FePt on amorphous HfO2; ML-r2SCAN (remark: a learned potential made the glass); unrelaxed work of separation 1.9 J/m^2